Learned estimates of DFT results for materials that may not exist (not calculations):

We ran ML-r2SCAN meta-GGA on LaCl3 (P-3c1) and found that its Fröhlich α (holes) is 4.9. When amorphous Si0.67Al0.21Mg0.07B0.05O1.8 is calculated with ML-r²SCAN+rVV10 (remark: a learned potential made the glass), the mean number of nearest neighbours around a cation is 4.03. We ran ML-r2SCAN meta-GGA on C2N2S (Immm) and found that its predicted dE_g^dir/d ln V is 0.92 eV. When Rb2MnV2O7 (P42/mnm) is calculated with ML-r²SCAN+U shifted to the HSE06 gap, the long-wavelength refractive index is 1.80. When orthorhombic BaSiO3(001) covered by fcc Cu(110) is calculated with ML-r²SCAN+rVV10, the shortest nearest-neighbour distance across the interface is 2.01 Å. When La2Ba2SnO7 (P-42_1m, #113) is calculated with ML-r²SCAN shifted to the HSE06 gap, the direct-transition absorption onset at α = 10 × 10⁴ cm⁻¹ is 5.75 eV. When Sr2CdN2 (I4/mmm, #139) is calculated with ML-r2SCAN meta-GGA, the electron DOS effective mass is 1.72 m₀. We ran ML-r2SCAN meta-GGA on U2S3O3 (P2_1/c, #14) (temperature: 300 K) and found that its volumetric specific heat at constant volume is 2.06 MJ/(m³ K). When C14H6SbIW2O4 (P-1) is calculated with ML-r²SCAN+rVV10, the longitudinal speed of sound is 2.60 km/s. When Ca2As2O7 (Fd-3m, #227) (temperature: 300 K) is calculated with ML-r2SCAN meta-GGA, the anharmonic phonon linewidth as a percentage of phonon frequency (weighted by heat capacity) is 2.09. When Li2Nb4Si2SnC3 (P-1, #2) is calculated with ML-r2SCAN meta-GGA, the stiffness coefficient c44 is 87.2 GPa. When Y2Pt9Sn (P4/mmm) is calculated with ML-r2SCAN meta-GGA, the volume per atom is 16.8 A^3/atom. When BaRh3Ge (P4/nmm, #129) is calculated with ML-r2SCAN meta-GGA, the volume-normalised absorption cross-section of a small spherical particle in water over 400–700 nm is 17.0 μm²/μm³. When Li7P2Cl (R3m, #160) is calculated with ML-r2SCAN meta-GGA, the m_e* (∥ ab) is 0.43 m₀. When Hg2ZrSe (P21/m) is calculated with ML-r²SCAN+rVV10, the ω_p,min is 1.89 eV. When CrVCd2 (P-4m2, #115) is calculated with ML-r2SCAN meta-GGA, the density of states at the Fermi energy is 0.444 per eV per atom. We ran ML-r2SCAN meta-GGA on Al2V2Zn13Pd9 (P4/mmm, #123) and found that its plasmonic figure of merit −ε′/ε″ at 633 nm is 0.39. We ran ML-r2SCAN meta-GGA on Ba2Fe3Sn5 (Ibam) and found that its imaginary part of the interband dielectric function at 1.5 eV is 21.3. When GdCoGe2 (Cmcm) is calculated with ML-r2SCAN meta-GGA, the lowest bulk plasmon energy is 16.5 eV. We ran ML-r2SCAN meta-GGA on Y2Ge2O7 (Fd-3m) (at 300 K) and found that its κ_lat is 7.5 W/(m K). When the RuB2–InP(110) interface is calculated with ML-r²SCAN with HSE06 band edges (remark: this method failed a lab check), the p-type Schottky barrier is 1.11 eV. We ran ML-r2SCAN meta-GGA on La5Zn3CuP4C2 (P4mm) and found that its R at λ = 650 nm is 39.2 %. We ran ML-r²SCAN+rVV10 on BaSrEuSb2 (Cmc2_1, #36) and found that its net magnetization is 1.337 μ_B/atom. When MgZr4Co2In4 (P2/m, #10) is calculated with ML-r2SCAN meta-GGA, the bulk/shear modulus ratio is 1.75.